Surrogate-model predictions for materials that may not exist:

2L-ThS₂F₂ was studied in ML-r²SCAN+rVV10 (remark: this method failed a lab check), where its work of adhesion equals 0.328 J/m^2.

Within ML-r²SCAN+rVV10, 2L-SeI₂ (remark: this method failed a lab check) is found to have a work of adhesion of 0.226 J/m^2.